Machine-learning estimates, not calculations

Q: What does surrogate r2SCAN+rVV10 give for Pm-3m Ni3Si(111) on Fm-3m Au(100)?
A: The interface separation energy is 3.02 J m-2.

Q: What does surrogate r2SCAN+rVV10 give for TaC(100) deposited on BaMg2As2(0001) (remark: this method failed a lab check: work of separation)?
A: The interface separation energy is 0.94 J m-2.